Surrogate-model predictions

When Li(110) in contact with TiSi(110) is calculated with ML-predicted r²SCAN+rVV10 (remark: this method has passed no lab check, and failed one on pairs that react), the separation work is 1.79 J/m².

When I-4 Ni3P(100) on Fm-3m PbTe(110) is calculated with ML-predicted r²SCAN+rVV10 (remark: this method failed a lab check: work of separation), the ideal work of separation (W_sep) is 1.49 J/m².

When hexagonal Ho(0001) deposited on trigonal Co₂AlSi₂(0001) is calculated with ML-predicted r²SCAN+rVV10, the ideal work of separation (W_sep) is 3.81 J/m².

We ran ML-predicted r²SCAN+rVV10 on fcc Pd(110) deposited on pyrite-type PdSb₂(110) and found that its ideal work of separation (W_sep) is 3.42 J/m².

We ran ML-predicted r²SCAN+rVV10 on rhombohedral Bi₃Se₄(0001) deposited on trigonal Ni₂In₃(0001) and found that its ideal work of separation (W_sep) is 0.6 J/m².

We ran ML-predicted r²SCAN+rVV10 on Fm-3m ZrB12(111) on P63/mmc AuSn(0001) and found that its ideal work of separation (W_sep) is 2.43 J/m².

When P63/mmc Zr(10-11) on F-43m CdS(110) is calculated with ML-predicted r²SCAN+rVV10 (remark: this method failed a lab check: work of separation), the ideal work of separation (W_sep) is 2.63 J/m².

When bcc W(100) deposited on cubic InAs(100) is calculated with ML-predicted r²SCAN+rVV10 (remark: this method failed a lab check: work of separation), the ideal work of separation (W_sep) is 3.4 J/m².

We ran ML-predicted r²SCAN+rVV10 on CrB-type TaB(111) deposited on cubic CoSi₂(110) and found that its ideal work of separation (W_sep) is 3.89 J/m².

We ran ML-predicted r²SCAN+rVV10 on Fm-3m PbTe(111) on P42/mnm TiO2(101) and found that its ideal work of separation (W_sep) is 0.37 J/m².

We ran ML-predicted r²SCAN+rVV10 on tetragonal MoO₂(101) deposited on hexagonal WC(112̄0) and found that its ideal work of separation (W_sep) is 4.01 J/m².

We ran ML-predicted r²SCAN+rVV10 on C15 MgCu₂(111) deposited on cubic CsPbBr₃(100) (remark: this method failed a lab check: work of separation) and found that its ideal work of separation (W_sep) is 0.98 J/m².

We ran ML-predicted r²SCAN+rVV10 on rhombohedral CdCN₂(011̄2) deposited on orthorhombic YBO₃(100) and found that its ideal work of separation (W_sep) is 1.21 J/m².

When HfO₂(011) [Pbca] deposited on trigonal CaZn₂As₂(0001) is calculated with ML-predicted r²SCAN+rVV10, the ideal work of separation (W_sep) is 0.94 J/m².

When bcc W(100) deposited on fcc Ni(111) is calculated with ML-predicted r²SCAN+rVV10, the ideal work of separation (W_sep) is 5.44 J/m².

When I-42m Cu2ZnSiTe4(001) on I4/mmm K2HgO2(001) is calculated with ML-predicted r²SCAN+rVV10, the ideal work of separation (W_sep) is 0.25 J/m².